Surrogate-model predictions

surrogate r2SCAN+rVV10 predicts that Fm-3m ScAs(100) on P63/mmc Mg(10-10) has a work of separation W_sep of 1.06 J/m^2. surrogate r2SCAN+rVV10 gives orthorhombic ZrPtGe(101) with a cubic PrH2(111) overlayer a work of separation W_sep of 2.13 J/m^2. surrogate r2SCAN+rVV10 gives trigonal Ho2O2Se(0001) with a pyrochlore Bi2Ir2O7(111) overlayer (remark: this method failed a lab check: work of separation) a work of separation W_sep of 2.12 J/m^2. surrogate r2SCAN+rVV10 predicts that orthorhombic Nb3B4(101) with a tetragonal ZrH2(101) overlayer has a work of separation W_sep of 3.22 J/m^2. surrogate r2SCAN+rVV10 predicts that γ-Li3PO4(110) with a body-centered cubic Nb(110) overlayer (remark: this method failed a lab check: work of separation) has a work of separation W_sep of 0.81 J/m^2. surrogate r2SCAN+rVV10 predicts that rhombohedral CrGeTe3(0001) with a 3C-Ag(100) overlayer (remark: this method failed a lab check: work of separation) has a work of separation W_sep of 0.77 J/m^2. surrogate r2SCAN+rVV10 predicts that tetragonal PdS(001) with a cubic TaC(100) overlayer (remark: this method failed a lab check: work of separation) has a work of separation W_sep of 1.83 J/m^2. surrogate r2SCAN+rVV10 predicts that hexagonal PbI2(0001) with an ε-Ni3N(11-21) overlayer (remark: this method failed a lab check: work of separation) has a work of separation W_sep of 0.68 J/m^2.